At the ML-r2SCAN+rVV10 level, the monoclinic Sr2Ru3O10(100)/rhombohedral ZnPtF6(01-12) interface (remark: this method failed a lab check) shows a work of separation of 0.71 J/m2.
According to an ML model of the study of adsorption in HSE06+D4 (starting from r2SCAN+rVV10's structures), BiCuP2S6 (0001) (R-3, rhombohedral) has a HSE06-D4 adsorption energy of CO of -0.23 eV.
At the ML-HSE06 level, a neutral sulfur vacancy in ISi2S (R-3m, rhombohedral) (S-rich growth conditions) shows a formation enthalpy of 2.34 eV.
According to ML-RPBE, NiPd2 (110) (I4/mmm, tetragonal) has a H adsorption energy (RPBE) of -0.30 eV.
At the ML-r2SCAN with HSE06's shift level, a-Sn0.64Zn0.23Ge0.13O1.77 (remark: a learned potential made the glass; this method failed a lab check) shows an estimated Tauc-plot optical bandgap of 2.32 eV.
According to an ML model of the study of adsorption in HSE06+D4 (starting from r2SCAN's structures), HfZrC2 (0001) (R-3m, rhombohedral) has an energy change on nitrogen adsorption using the HSE06 hybrid functional with Grimme's D4 dispersion of -1.31 eV.
According to ML-r2SCAN, Ti3NbC4 (201) (Cmmm, orthorhombic) has a WF of 4.02 eV.
At the ML-r2SCAN+rVV10 level, the tetragonal ZrO2(100)/cubic PbS(110) interface (remark: this method failed a lab check) shows a work of separation of 0.88 J/m2.
At the ML-r2SCAN level, ZrHfO4 (I4_1/amd, tetragonal) (at a temperature of 300 K) shows an isotopically pure lattice thermal conductivity of 6.6 W/(m K).
At the ML-r2SCAN+rVV10 level, Ge(IO3)2 (P2_1, monoclinic) shows a bulk modulus of 40.8 GPa.
At the ML-r2SCAN level, the (101) surface of Ag2HgGeS4 (P4/nmm) shows an ionization potential (IP) of 5.55 eV.
According to ML-r2SCAN, Gd5Ti2O12 (11-2) (C2/m, monoclinic) has a WF of 5.69 eV.